A fitted model's guesses for materials that may not exist (not first-principles results).

Calculations on monoclinic Ba2ScPaS6 (barium scandium protactinium sulfide) [P21/c] with ML-r2SCAN+rVV10 yield a hole mass of 1.67 m₀.